Properties predicted by machine learning for real and hypothetical materials (not simulated directly).

| Formula | Symmetry | System | Theory | Remark | (+/0) CTL above the VBM [eV] |
|---|---|---|---|---|---|
| GaZn<sub>2</sub>CuSe<sub>4</sub> | I-42m | substitutional Mg on the Cu site (MgCu) | ML-HSE | further charges may be stable | 1.80 |
| BaGe<sub>7</sub>P<sub>10</sub> | P1 | native Ge interstitial (Ge<sub>i</sub>) | ML-r²SCAN with HSE06 band edges | further charges may be stable | 1.11 |
| MgGeN<sub>2</sub> | Pna2<sub>1</sub> | substitutional C on the N site (CN) | ML-r²SCAN with HSE06 band edges | further charges may be stable | 0.58 |
| Al<sub>4</sub>Na<sub>3</sub>KSi<sub>4</sub>O<sub>16</sub> | P2<sub>1</sub> | missing Na atom (VNa) | ML-HSE | further charges may be stable | 0.01 |
| AgNa<sub>3</sub>TeS | Ibam | substitutional Fe on the Ag site (FeAg) | ML-r²SCAN with HSE06 band edges | further charges may be stable | 1.06 |
| SnRhS | P2<sub>1</sub>/c | H interstitial defect (H<sub>i</sub>) | ML-HSE | further charges may be stable | 0.44 |
| Mg5ZnO6 | C2/m | Mn on Mg's site | ML-DD-RSH-CAM | further charges may be stable | 3.45 |
| Ga<sub>3</sub>InP<sub>4</sub> | P-43m | substitutional Si on the Ga site (SiGa) | ML-DD-RSH-CAM | further charges may be stable | 2.15 |
| half-Heusler PtTbSb | - | substitutional W on the Sb site (WSb) | ML-r²SCAN with HSE06 band edges | further charges may be stable; 4f levels left out | 0.17 |
| chalcopyrite SnBeP<sub>2</sub> | - | missing Sn atom (VSn) | ML-HSE | further charges may be stable | 0.34 |
| Ca<sub>3</sub>BN<sub>3</sub> | P4/mmm | missing B atom (VB) | ML-HSE | further charges may be stable | 0.23 |
| Ba<sub>2</sub>SiS<sub>4</sub> | Pnma | native Si interstitial (Si<sub>i</sub>) | ML-DD-RSH-CAM | further charges may be stable | 2.47 |
| In4AsP3 | P-43m | Si on P's site | ML-r²SCAN+rVV10 with HSE06 band edges | further charges may be stable | 0.01 |
| Ag6Mo10O33 | P-1 | Tb on Ag's site | ML-r²SCAN with HSE06 band edges | further charges may be stable; 4f levels left out | 2.58 |
| PoO<sub>2</sub> | Fm-3m | substitutional Cl on the O site (ClO) | ML-r²SCAN with HSE06 band edges | further charges may be stable | 2.59 |
| NbNaO<sub>2</sub> | R3m | substitutional Cl on the O site (ClO) | ML-r²SCAN with HSE06 band edges | further charges may be stable | 1.43 |
| SrPdS<sub>2</sub>O<sub>6</sub> | R3 | missing O atom (VO) | ML-HSE | further charges may be stable | 0.98 |
| VTa<sub>9</sub>O<sub>25</sub> | I-4 | substitutional F on the O site (F<sub>O</sub>) | ML-HSE | further charges may be stable | 3.05 |
| Sr<sub>2</sub>Si<sub>5</sub>N<sub>8</sub> | Pmn2<sub>1</sub> | antisite N on the Si sublattice (NSi) | ML-HSE | further charges may be stable | 1.15 |
| Mg<sub>2</sub>BrCl<sub>3</sub> | R-3m | substitutional Al on the Mg site (AlMg) | ML-r²SCAN+rVV10 with HSE06 band edges | further charges may be stable | 4.93 |
| S<sub>6</sub>H<sub>4</sub>N<sub>4</sub>O<sub>3</sub>Zn | P2<sub>1</sub>/c | missing H atom (VH) | ML-HSE | further charges may be stable | 1.09 |
| Al<sub>3</sub>ONSe<sub>2</sub> | C2/c | substitutional F on the O site (FO) | ML-r²SCAN with HSE06 band edges | further charges may be stable | 2.68 |
| BiYO<sub>4</sub> | P2/c | substitutional Cl on the O site (ClO) | ML-HSE | further charges may be stable | 2.14 |
| In<sub>3</sub>ZnPa<sub>3</sub>SiN<sub>10</sub> | P1 | missing N atom (VN) | ML-HSE | further charges may be stable | 2.30 |